Surrogate-model predictions

hexagonal AlB<sub>2</sub>(10-11)/cubic Ca(111) interface / surrogate r2SCAN+rVV10 / work per unit area to separate the interface into two free surfaces: 2 J m⁻²
Fm-3m Co(100) on C2/c MgGeO3(110) / surrogate r2SCAN+rVV10 (remark: this method failed a lab check: work of separation) / work per unit area to separate the interface into two free surfaces: 0.76 J m⁻²
polar orthorhombic ZrO<sub>2</sub>(100)/eulytine-type Bi<sub>4</sub>Ge<sub>3</sub>O<sub>12</sub>(110) interface / surrogate r2SCAN+rVV10 / work per unit area to separate the interface into two free surfaces: 1.31 J m⁻²
orthorhombic FeAl<sub>6</sub>(001)/rhombohedral Ge<sub>4</sub>As<sub>2</sub>Te<sub>7</sub>(0001) interface / surrogate r2SCAN+rVV10 (remark: this method failed a lab check: work of separation) / work per unit area to separate the interface into two free surfaces: 0.99 J m⁻²
tetragonal TaRu(110)/tetragonal Bi<sub>2</sub>O<sub>2</sub>Se(112) interface / surrogate r2SCAN+rVV10 (remark: this method failed a lab check: work of separation) / work per unit area to separate the interface into two free surfaces: 2.56 J m⁻²
hexagonal MoN(10-11)/cubic Fe(100) interface / surrogate r2SCAN+rVV10 / work per unit area to separate the interface into two free surfaces: 3.81 J m⁻²
cubic BaSnO<sub>3</sub>(100)/post-perovskite CaPtO<sub>3</sub>(010) interface / surrogate r2SCAN+rVV10 / work per unit area to separate the interface into two free surfaces: 1.59 J m⁻²
orthorhombic V<sub>3</sub>B<sub>4</sub>(001)/B2 NdCd(100) interface / surrogate r2SCAN+rVV10 / work per unit area to separate the interface into two free surfaces: 3.1 J m⁻²
hexagonal SrCuAs(10-10)/cubic SrSe(100) interface / surrogate r2SCAN+rVV10 / work per unit area to separate the interface into two free surfaces: 0.73 J m⁻²
rhombohedral Zr<sub>3</sub>O(10-11)/rhombohedral RbLuSe<sub>2</sub>(10-14) interface / surrogate r2SCAN+rVV10 (remark: this method failed a lab check: work of separation) / work per unit area to separate the interface into two free surfaces: 0.87 J m⁻²
Fd-3m LaMg2(111) on Fm-3m NdSb(100) / surrogate r2SCAN+rVV10 / work per unit area to separate the interface into two free surfaces: 1.28 J m⁻²
Pm-3m TaIr3(110) on F-43m GaP(100) / surrogate r2SCAN+rVV10 (remark: this method failed a lab check: work of separation) / work per unit area to separate the interface into two free surfaces: 3.75 J m⁻²
Ag(111) on a TiSi-terminated Ti<sub>5</sub>Si<sub>3</sub>(0001) substrate / surrogate r2SCAN+rVV10 (remark: this method has passed no lab check, and failed one on pairs that react) / reversible work per unit area to separate the interface into two free surfaces: 2.29 J m⁻²
cubic ScPt(110)/cubic V<sub>3</sub>Ge(110) interface / surrogate r2SCAN+rVV10 / work per unit area to separate the interface into two free surfaces: 3.83 J m⁻²
L12 NbRh<sub>3</sub>(100)/cubic TiIr<sub>3</sub>(111) interface / surrogate r2SCAN+rVV10 / work per unit area to separate the interface into two free surfaces: 5.48 J m⁻²
La(001) on a B-terminated NbB<sub>2</sub>(0001) substrate / surrogate r2SCAN+rVV10 (remark: this method has passed no lab check, and failed one on pairs that react) / reversible work per unit area to separate the interface into two free surfaces: 3.96 J m⁻²